Estimated by a model fitted to DFT

film of HfB$_{2}$(0001) on CaCl$_{2}$(010) / ML-r2SCAN+rVV10 (remark: this method failed a lab check: work of separation) / work of separation 1.1 J/m²
film of Ca$_{2}$PI(10$\bar{1}$4) on BeO(11$\bar{2}$0) / ML-r2SCAN+rVV10 / work of separation 0.47 J/m²
film of Nb$_{5}$N$_{6}$(10$\bar{1}$0) on Bi$_{3}$Se$_{4}$(0001) / ML-r2SCAN+rVV10 / work of separation 2.09 J/m²
film of cubic La(111) on RbTbS$_{2}$(10$\bar{1}$4) / ML-r2SCAN+rVV10 (remark: this method failed a lab check: work of separation) / work of separation 1.23 J/m²
film of TiN(100) on CuS$_{2}$(100) / ML-r2SCAN+rVV10 / work of separation 1.34 J/m²
P63/mcm Y5Si3(10-10) on I4/mmm Ba3In2O6(001) / ML-r2SCAN+rVV10 (remark: this method failed a lab check: work of separation) / work of separation 1.78 J/m²
film of Ba$_{2}$ZrO$_{4}$(001) on KSmS$_{2}$(10$\bar{1}$4) / ML-r2SCAN+rVV10 / work of separation 1.01 J/m²
film of TiSi(110) on ThN(111) / ML-r2SCAN+rVV10 / work of separation 2.52 J/m²